Cu(111) on MgO(001) (rock salt structure) | ML-r2SCAN+rVV10 with HSE06 band edges | electron barrier 3.74 eV
BaMn8Ni7As8 (Pnma) | ML-DFT-r2SCAN | plasma frequency 1.54 eV
glassy Co86P8Ta6 | ML-DFT-r2SCAN (remark: a learned potential made the glass) | density 9.44 g/cm³
YTaO4 (I41/a), Hf on Ta's site, in the growth that favours it most | ML-r2SCAN with HSE06 band edges (remark: further charges may be stable) | formation energy with Fermi level in mid gap -0.54 eV